Neural-network predictions for possibly hypothetical materials (not simulated directly).

With ML-DFT (r2SCAN), we obtain for SeGeAl2 in I-42d a vibrational free energy (50 K) of 40.5 meV/atom. With ML-DFT (r2SCAN), we obtain for Er3CuAsS7 in P63 a vibrational free energy (50 K) of 34.7 meV/atom. With ML-r2SCAN+rVV10, we obtain for tetragonal AgClO4Pb4 in P4/n, tetragonal a vibrational free energy (50 K) of 35.6 meV/atom. Calculations on orthorhombic CaGa2O7Zn3 in Imma, orthorhombic with ML-DFT (r2SCAN) yield a vibrational free energy (50 K) of 61.0 meV/atom. Calculations on orthorhombic Ag4Ga6Ni2Sr3 in Imm2, orthorhombic with ML-DFT (r2SCAN) yield a vibrational free energy (50 K) of 21.3 meV/atom. Calculations on orthorhombic BiBrSe in Pnma, orthorhombic with ML-r2SCAN+rVV10 yield a vibrational free energy (50 K) of 17.2 meV/atom. With ML-DFT (r2SCAN), we obtain for LiHf2P3N8 in R-3c a vibrational free energy (50 K) of 94.6 meV/atom. With ML-r2SCAN+rVV10, we obtain for triclinic Ag6S8Se4Sn3Sr3 in P-1, triclinic a vibrational free energy (50 K) of 25.4 meV/atom.